Cu(NH3)2Cl (space group C2/c) by ML-HSE06 => electronic part of the relative permittivity (εel) 2.8